Machine-learning estimates, not calculations

Im-3m W(110) on Fd-3m LuRh2(100) by ML-predicted r2SCAN+rVV10 => work of separation per unit area 4.7 J/m^2
calcium(001)/Ta-terminated tantalum diboride (0001) by ML-predicted r2SCAN+rVV10 (remark: this method has passed no lab check, and failed one on pairs that react) => interface separation energy 2.1 J/m^2
dititanium oxide (101̄0) (P3̄m1)/Pd₂B(010) (Pnnm) by ML-predicted r2SCAN+rVV10 => work of separation per unit area 4.3 J/m^2
LuMg(111) (Pm3̄m)/Ti₂AlN(0001) (P6₃/mmc) by ML-predicted r2SCAN+rVV10 => work of separation per unit area 2.8 J/m^2
Pm(0001) (P6₃/mmc)/zinc selenide (110) (F4̄3m) by ML-predicted r2SCAN+rVV10 (remark: this method failed a lab check: work of separation) => work of separation per unit area 1.8 J/m^2
CuMnAs(001) (P4/nmm)/barium stannate (100) (Pm3̄m) by ML-predicted r2SCAN+rVV10 (remark: this method failed a lab check: work of separation) => work of separation per unit area 2 J/m^2
palladium(100) (Fm3̄m)/platinum diselenide (0001) (P3̄m1) by ML-predicted r2SCAN+rVV10 => work of separation per unit area 1.8 J/m^2
CuPd(110)/lanthanum indate (010) by ML-predicted r2SCAN+rVV10 (remark: this method failed a lab check: a work of adhesion's change between two substrates) => interface separation energy 1.9 J/m^2
strontium oxide (100) (Fm3̄m)/yttrium chromite (100) (Pnma) by ML-predicted r2SCAN+rVV10 => work of separation per unit area 1.1 J/m^2
niobium diboride (101̄1) (P6/mmm)/scandium monosilicide (010) (Cmcm) by ML-predicted r2SCAN+rVV10 => work of separation per unit area 2.2 J/m^2
SrPd₅(112̄1) (P6/mmm)/LuMg(111) (Pm3̄m) by ML-predicted r2SCAN+rVV10 => work of separation per unit area 3.9 J/m^2
MnIr(110) (P4/mmm)/lanthanum oxyorthosilicate (100) (P2₁/c) by ML-predicted r2SCAN+rVV10 (remark: this method failed a lab check: work of separation) => work of separation per unit area 1.3 J/m^2
ThGe(100) (Fm3̄m)/LaCd(100) (Pm3̄m) by ML-predicted r2SCAN+rVV10 => work of separation per unit area 1.9 J/m^2
Ti₃O(101̄1) (P3̄1c)/zirconium disilicide (010) (Cmcm) by ML-predicted r2SCAN+rVV10 => work of separation per unit area 4.5 J/m^2
strontium(101̄0) (P6₃/mmc)/Ba₃P₂O₈(011̄5) (R3̄m) by ML-predicted r2SCAN+rVV10 (remark: this method failed a lab check: work of separation) => work of separation per unit area 0.8 J/m^2
P63/mmc C(0001) on P21/c As2Se3(010) by ML-predicted r2SCAN+rVV10 (remark: this method failed a lab check: work of separation) => work of separation per unit area 0.3 J/m^2
C2/m Nb2Se(100) on Fddd Ag2SeO4(011) by ML-predicted r2SCAN+rVV10 (remark: this method failed a lab check: work of separation) => work of separation per unit area 1.8 J/m^2
zirconia(100) (Pca2₁)/CaMg₂As₂(0001) (P3̄m1) by ML-predicted r2SCAN+rVV10 => work of separation per unit area 1.5 J/m^2
cuprous oxide (110) (Pn3̄m)/beryllium selenide (110) (F4̄3m) by ML-predicted r2SCAN+rVV10 => work of separation per unit area 0.8 J/m^2
titanium cobalt antimonide (110) (F4̄3m)/calcium stannate (010) (Pnma) by ML-predicted r2SCAN+rVV10 => work of separation per unit area 2.2 J/m^2
rhodium(111)/zinc aluminate (001) by ML-predicted r2SCAN+rVV10 (remark: this method failed a lab check: a work of adhesion's change between two substrates) => interface separation energy 1.3 J/m^2
Ir₄Si₅(001) (P2₁/m)/Sr₃P₄(010) (Fdd2) by ML-predicted r2SCAN+rVV10 (remark: this method failed a lab check: work of separation) => work of separation per unit area 1.5 J/m^2
tin(100) (I4₁/amd)/Nb₅Te₄(110) (I4/m) by ML-predicted r2SCAN+rVV10 => work of separation per unit area 0.7 J/m^2
Co₂FeAl(111) (Fm3̄m)/platinum digermanide (010) (Pnnm) by ML-predicted r2SCAN+rVV10 => work of separation per unit area 3.3 J/m^2
I4/mmm Ba2HfS4(001) on I41/amd TbVO4(110) by ML-predicted r2SCAN+rVV10 => work of separation per unit area 0.6 J/m^2
Nb₃B₄(101) (Immm)/potassium triselenide (110) (Cmc2₁) by ML-predicted r2SCAN+rVV10 (remark: this method failed a lab check: work of separation) => work of separation per unit area 2.3 J/m^2
P21/c SrBiO3(010) on Pbcn Rh2S3(010) by ML-predicted r2SCAN+rVV10 => work of separation per unit area 1.5 J/m^2
CuPd(110)/tungsten trioxide (1̄01) by ML-predicted r2SCAN+rVV10 (remark: this method failed a lab check: a work of adhesion's change between two substrates) => interface separation energy 0.7 J/m^2
tantalum digermanide (101̄0) (P6₂22)/nickel subsulfide (101̄1) (R32) by ML-predicted r2SCAN+rVV10 => work of separation per unit area 2.2 J/m^2
CaO₂H₂(0001) (P3̄m1)/gallium fluoride (0001) (R3̄c) by ML-predicted r2SCAN+rVV10 => work of separation per unit area 0.5 J/m^2
lanthanum monotelluride (100) (Fm3̄m)/aluminum(111) (Fm3̄m) by ML-predicted r2SCAN+rVV10 => work of separation per unit area 1.1 J/m^2
NbIr(101) (P4/mmm)/platinum silicide (100) (Pnma) by ML-predicted r2SCAN+rVV10 => work of separation per unit area 3.8 J/m^2